Crystal & Method & Remark & Metal–substrate work of adhesion Wa (not exceeding 2σ_metal) [J/m²] \\
\hline
film of RuAl(110) on BaWO₄(001) & ML-r2SCAN+rVV10 & this method failed a lab check & 0.8 \\
film of Ta(110) on Mg-ended KMgF₃(001) & ML-r2SCAN+rVV10 & this method failed a lab check & 0.6 \\
Cd(0001) on Y2SiO5(001) (X2 oxyorthosilicate structure) & ML-r2SCAN+rVV10 & this method failed a lab check & 0.7 \\
film of Ni(111) on La₂SiO₅(100) & ML-r2SCAN+rVV10 & this method failed a lab check & 1.2 \\
film of Cu(001) on C54-type TiSi₂(010) & ML-r2SCAN+rVV10 & this method failed a lab check & 3.2 \\
film of Ir(111) on NbSi₂(0001) & ML-r2SCAN+rVV10 & this method failed a lab check & 5 \\
Mo(110) on PdSi(011) (MnP structure) & ML-r2SCAN+rVV10 & this method failed a lab check & 3.8 \\
film of Sc(0001) on W-ended W₂B(001) & ML-r2SCAN+rVV10 & this method failed a lab check & 3.0 \\
film of Pt(001) on ε-TaN-type TaN(112̄0) & ML-r2SCAN+rVV10 & this method failed a lab check & 2.9 \\
film of Ag(001) on Li₂CO₃(001) & ML-r2SCAN+rVV10 & this method failed a lab check & 0.39 \\
film of Ti(0001) on tetragonal zirconia-type ZrO₂(101) & ML-r2SCAN+rVV10 & this method failed a lab check & 2.9 \\
Al(111) on V-ended V3Si(001) (A15 structure) & ML-r2SCAN+rVV10 & this method failed a lab check & 2.0 \\